Estimates from a network trained on simulations for known or invented materials (not first-principles results)

1. IrPtGe2 in P21/m: ML-r²SCAN bulk elastic modulus 184 GPa
2. Si(111)–ZrC interface: ML-r2SCAN with HSE06 band edges (remark: this method failed a lab check) n-SBH 0.34 eV